1. C15 MgCu₂ (100)/tetragonal dysprosium oxytelluride (101): ML-r2SCAN+rVV10 (remark: this method failed a lab check) ideal work of separation (W_sep) 1.3 J m-2
2. orthorhombic diniobium carbide (100)/cubic hafnium oxide (110): ML-r2SCAN+rVV10 (remark: this method failed a lab check) ideal work of separation (W_sep) 2.5 J m-2